* amorphous Sc₂O₃-SrO-SiO₂ (molar ratio 62.6:32.5:4.9): an ML model of a learned potential mass density (ρ) 3.9 g/cm³
* cubic SmAlO₃ (space group Pm-3m), (210) slab, from the bulk band edges: ML-r2SCAN (remark: 4f levels left out) valence band maximum below the vacuum level 5.9 eV
* rhombohedral ordered Ga₀.₅Al₀.₅P (space group R3m), Pa at the Ga position (Pa(Ga)): ML-HSE06 (remark: further charges may be stable) (0/-) thermodynamic transition level above the valence band edge 2.2 eV
* In in the Al matrix (T = 650 K): ML-r2SCAN free energy of solute segregation to grain boundaries -0.5 eV
* MgFeO2 (space group P-421m): ML-r2SCAN+U (remark: without LO-TO splitting) highest Γ-point phonon frequency 599 1/cm
* YHfTi2P2 (space group Pmn21): ML-r2SCAN predicted Eg 0.0 eV
* Ga₂AsP(001) [zincblende (100)]/AlP(100) junction: ML-r2SCAN+rVV10 with HSE06 band edges VBM of Ga₂AsP relative to AlP 0.9 eV
* BaSnF₆(11-20) deposited on FeBO₃(0001): ML-r2SCAN+rVV10 (remark: this method failed a lab check) work of separation 0.7 J m-2
* Sr2AgRuO6 (space group P-1), (100) surface: ML-r2SCAN valence band maximum below the vacuum level 5.4 eV
* FrBa3Fe2CoS2O13 (space group R3m): ML-r2SCAN and HSE06 εs 14
* PmSmF6 (space group P321): ML-r2SCAN E_f -3.9 eV atom⁻¹
* cubic PbGa₂₆N₂₇ (space group Fm-3m): ML-r2SCAN bulk modulus 233 GPa
* crystalline Os₃HfC₄ deposited on a-HfO₂: ML-r2SCAN (remark: a learned potential made the glass; this method failed a lab check) EWF 4.3 eV
* amorphous Al33Si32La26Mg9 oxide: ML-r2SCAN (remark: a learned potential made the glass) formation energy per atom (ΔEf) -3.2 eV atom⁻¹
* InₓGa₁₋ₓP (x = 0.25)/Ge₁₋ₓSnₓ (x = 0.0625), pseudomorphic on In₀.₁₈₇₅Al₀.₈₁₂₅P(001): ML-HSE06+SOC (remark: this method failed a lab check) CBM of Ge₀.₉₃₇₅Sn₀.₀₆₂₅ relative to In₀.₂₅Ga₀.₇₅P -0.4 eV
* ML WSi₂N₄ supported on Mo(100): ML-r2SCAN+rVV10 with HSE06 band edges (remark: this method failed a lab check) n-type barrier height 0.3 eV
* RbPbNb3MoO12 (space group P-3m1): ML-r2SCAN and HSE06 εs 47
* amorphous As₅₁Si₂₉Te₁₅Se₅: ML-r2SCAN+rVV10 (remark: a learned potential made the glass) formation energy per atom (E_form) 0.0 eV atom⁻¹
* Pd2AuSb4 (space group C2/m): ML-r2SCAN bulk modulus 92 GPa
* hexagonal AgAsS₂ (space group P6₃/mmc), (0001) slab: ML-r2SCAN valence band maximum below the vacuum level 4.8 eV
* GaNbO4 (space group P2/c), interstitial O: ML-r2SCAN with HSE06 band edges (remark: further charges may be stable) (+/0) thermodynamic transition level above the valence band edge 1.4 eV
* Fm-3m Au(110) on Fm-3m Li2S(110): ML-r2SCAN+rVV10 with HSE06 band edges (remark: this method failed a lab check) n-type barrier height 2.0 eV
* Mg(10-10) deposited on BaO(100): ML-r2SCAN+rVV10 (remark: this method failed a lab check) work of separation 0.8 J m-2
* amorphous Zr54Sc24La12Ti10 oxide: ML-r2SCAN+rVV10 (remark: a learned potential made the glass) Young's modulus E 128 GPa